- a-Nb0.7Sr0.3Te2.05 in contact with InP: ML-r2SCAN with hybrid band edges (remark: a learned potential made the glass; this method failed a lab check) CBO (barrier for electrons) 1.4 eV
- a-B0.5Y0.5O1.29N0.14 in contact with InGaAs2: ML-r2SCAN with hybrid band edges (remark: a learned potential made the glass; this method failed a lab check) CBO (barrier for electrons) 3.4 eV